1. Ag3Sn2Ge3 [P321]: ML-r²SCAN predicted energy gap 0.00 eV
2. Mg5Al9Cd2 [I4/mmm]: ML-PBEsol ρ(300 K) 9.6 uOhm cm
3. Sc6Pd5Sb [P4212]: ML-r²SCAN E_form -0.88 eV atom⁻¹
4. orthorhombic CrB(111) on a hexagonal NbN(10-11) substrate: ML-r²SCAN+rVV10 (remark: this method failed a lab check) ideal work of separation 4.47 J/m2
5. non-crystalline TiO2–La2O3–HfO2 (53.6 mol% TiO2, 19 mol% La2O3, 27.4 mol% HfO2): ML-r²SCAN+rVV10 (remark: a learned potential made the glass) E_form -3.61 eV atom⁻¹
6. SrBi2Ta2O9 [I4/mmm]: ML-r²SCAN r2SCAN high-frequency relative permittivity 5.47
7. GaAlO3 [R32], Cr replacing Ga: ML-r²SCAN with HSE06 band edges (remark: further charges may be stable) acceptor level (-/0) above Ev 5.93 eV
8. orthorhombic PdGe(101) deposited on tetragonal CuGaSe2(110): ML-r²SCAN+rVV10 with HSE06 band edges (remark: this method failed a lab check) Ec − EF at the interface 0.62 eV
9. Co2HfSnO6 [Ibca]: ML-r²SCAN+U and HSE06 ε(0) 14.6
10. Cmce BaB2Se6(001) on Fm-3m GeTe(100): ML-r²SCAN+rVV10 with HSE06 band edges valence band discontinuity ΔEv (positive if higher in the film) -1.67 eV
11. non-crystalline Ge46Te28Sb13S13: ML-r²SCAN+rVV10 (remark: a learned potential made the glass) elastic modulus (E) 34.5 GPa
12. Ga2O3 [Ia-3], (111) surface, from the bulk band edges: ML-HSE06 ionization potential (IP) 8.42 eV